Output of a DFT surrogate for materials that may not exist

Within ML-r2SCAN+rVV10, K2Ca2BiSb (space group P4mm, tetragonal) is found to have a cohesive energy with spin-orbit coupling of 2.72 eV/atom.
Within ML-r2SCAN, Hf12Zn2GaCo3 (space group R-3m) is found to have a cohesive energy with spin-orbit coupling of 5.28 eV/atom.
Ba4Sb3 (space group I-43d) was studied in ML-r2SCAN+rVV10, where its cohesive energy with spin-orbit coupling equals 3.73 eV/atom.
Mg6AuSn2 (space group P-62m, hexagonal) was studied in ML-r2SCAN, where its cohesive energy with spin-orbit coupling equals 2.51 eV/atom.
TiV2Co (space group P4/mmm, tetragonal) was studied in ML-r2SCAN, where its cohesive energy with spin-orbit coupling equals 4.75 eV/atom.
Tl2Fe3Cu4Te3 (space group R-3m, rhombohedral) was studied in ML-r2SCAN+rVV10, where its cohesive energy with spin-orbit coupling equals 3.41 eV/atom.
Within ML-r2SCAN, Ti4FeIn5 (space group P4/mmm, tetragonal) is found to have a cohesive energy with spin-orbit coupling of 3.63 eV/atom.
Within ML-r2SCAN, Sr2ScSn2Pd8Au (space group Immm) is found to have a cohesive energy with spin-orbit coupling of 4.25 eV/atom.